Neural-network predictions for possibly hypothetical materials (not simulated directly):

DyPdGa2 (#63); ML-DFT (r2SCAN); bulk modulus B: 107 GPa
a-Se-Ge-Si-As (20 at.% Ge, 18 at.% Si and 15 at.% As, balance Se); ML-r²SCAN with HSE06's shift (remark: a learned potential made the glass; this method failed a lab check); estimated Tauc-plot optical bandgap: 1.4 eV
PbBiCrTiO6 (#146); ML-r²SCAN+U; me*: 1.2 mₑ
amorphous tungsten scandium silicon oxide (Sc/(W+Sc+Si) = 0.42, Si/(W+Sc+Si) = 0.08); ML-r²SCAN+rVV10 (remark: a learned potential made the glass); formation energy: -2.8 eV/atom
amorphous SiO2/HfO2 with an oxide layer of Pa; ML-DFT (r2SCAN) (remark: a learned potential made the glass; this method failed a lab check; the HfO2 is largely crystalline); threshold voltage shift: -0.21 V
BaB2S6 (Cmce), neutral Ba vacancy, Ba-rich; ML-DFT (r2SCAN); E_form: 7.6 eV
ZrAl3/α-Ga2O3(0001); ML-r²SCAN with HSE06 band edges (remark: this method failed a lab check); electron injection barrier: 0.0 eV
film of Sm2O2Se(01-11) [P-3m1] on Lu2Si2O7(110) [C2/m]; ML-r²SCAN+rVV10 (remark: this method failed a lab check); work of separation: 1.2 J/m2
junction between β-Al0.75In0.5Ga0.75O3 and β-Ga1.75In0.25O3 on a (010) β-Al0.25In0.25Ga1.5O3 substrate; an ML model of a dielectric-dependent hybrid + spin-orbit coupling (remark: this method failed a lab check); valence band offset (β-Al0.75In0.5Ga0.75O3 relative to β-In0.25Ga1.75O3): 0.1 eV
Zr9Sc12Ti3N20 (#1); ML-DFT (r2SCAN); shear modulus G: 145 GPa
BaCu6Ge2S8 (#57), P-for-S substitution; ML-r²SCAN with HSE06 band edges (remark: further charges may be stable); (0/-) thermodynamic transition level above the valence band edge: 0.5 eV
GeAgZn (Pnma); ML-r²SCAN+rVV10; formation energy per atom: 0.1 eV/atom